Values estimated by a neural network (not calculations).

Formula; Theory; Remark; W_sep [J/m²]
D03-ordered Fe₃Al(110) with a trigonal SrZn₂As₂(0001) overlayer; ML-r2SCAN+rVV10; this method failed a lab check; 2.00
Fm-3m KCl(100) on Pbca PdSe2(001); ML-r2SCAN+rVV10; this method failed a lab check; 0.27